In2Pd3O9 (Immm) was studied in ML-DFT (r2SCAN), where its enthalpy of formation equals -0.90 eV/atom.
Within ML-DFT (r2SCAN), BaPd2 (Fd-3m) is found to have a resistivity ρ at 300 K of 29.9 μΩ cm.
Within ML-r2SCAN+rVV10 with HSE06 band edges, a vacant S site in BiNaAs2S6 (Immm, orthorhombic) (at the defect's most favorable μ limit) (remark: further charges may be stable) is found to have an E_form (E_F at midgap) of 0.55 eV.
Within ML-r2SCAN with HSE06's shift, melt-quenched amorphous Ge28Se67S5 (remark: a learned potential made the glass; this method failed a lab check) is found to have an estimated Tauc bandgap E_g of 1.76 eV.
WInLaO6 (P-31c, trigonal) was studied in ML-DFT (r2SCAN), where its CBM effective mass equals 1.05 m0.
ScB2 on top of Ge(100) was studied in ML-r2SCAN with HSE06 band edges (remark: this method failed a lab check), where its Schottky barrier to the conduction band equals 0.41 eV.
Cs4As3SeS2 (P1, triclinic) was studied in ML-DFT (r2SCAN), where its r2SCAN electronic dielectric constant equals 4.02.
Within ML-DFT (r2SCAN), AlIr3Hf4 (P1, triclinic) is found to have a shear modulus μ of 55 GPa.
amorphous Sb19Ge21Te44Se16 was studied in ML-r2SCAN+rVV10 (remark: a learned potential made the glass), where its mass density equals 5.45 g/cm^3.
the junction between β-Ga2O3 and β-AlIn0.25Ga0.75O3, pseudomorphic on β-Al2O3(001) was studied in an ML model of a dielectric-dependent hybrid + spin-orbit coupling (remark: this method failed a lab check), where its CBO (β-AlIn0.25Ga0.75O3 − β-Ga2O3) equals 0.53 eV.
OsTi5Si12O36 (C2, monoclinic) was studied in ML-DFT (r2SCAN), where its optical permittivity ε_opt equals 3.40.
amorphous HfSiO4 with a crystalline Ti3YC4 metal gate, with 2 O/nm² at the interface was studied in ML-DFT (r2SCAN) (remark: a learned potential made the glass), where its work of separation with slabs frozen at the interface geometry equals 2.71 J/m^2.
PtPd3Ga7Ca2Se3 (Pmn2_1, orthorhombic) was studied in ML-DFT (r2SCAN), where its estimated energy band gap equals 0.00 eV.
Within ML-RPBE, Bi2NiLa (001) (P4/mmm, tetragonal) is found to have a H adsorption energy (RPBE) of 0.03 eV.
PtCeSi (Ia-3, cubic) was studied in ML-DFT (r2SCAN), where its enthalpy of formation equals -1.19 eV/atom.
GaLuO3 (P6_3cm, hexagonal) was studied in ML-r2SCAN and HSE06, where its ε_s equals 12.0.
Within ML-hybrid DFT (HSE06), InLaOSe2 (010) (Aem2, orthorhombic) (from the bulk band edges) is found to have an IP of 6.65 eV.
amorphous Hf69Fe19Mg12 oxide was studied in ML-r2SCAN+rVV10 (remark: a learned potential made the glass), where its mass density equals 8.35 g/cm^3.
Co/Sc site exchange in Co2In6Sc7La4 (P3m1, trigonal) (charge: 0) was studied in ML-DFT (r2SCAN), where its formation energy of a close antisite pair equals 1.67 eV.
Within ML-r2SCAN+rVV10, a neutral vacant As site in ordered GaAs0.75P0.25 (Pmm2, orthorhombic) (at the As-rich extreme) is found to have a ΔE_f of 3.78 eV.
Within ML-r2SCAN+D3, amorphous Sb60Ge33Se7 (remark: a learned potential made the glass) is found to have a formation energy E_f of 0.01 eV/atom.
NiSi (011) (Pnma, orthorhombic) was studied in ML-r2SCAN+rVV10, where its electron work function equals 4.83 eV.
the monoclinic ZrO2(110)/ScAlN2(110) [wurtzite (10-10)] heterointerface was studied in ML-r2SCAN+rVV10 with HSE06 band edges, where its VBO (ZrO2 − ScAlN2) equals -1.50 eV.
Within ML-r2SCAN+rVV10 with HSE06 band edges, the Al(110)/1L WSSe (S side down) junction (remark: this method failed a lab check) is found to have a Schottky barrier to the conduction band of 0.31 eV.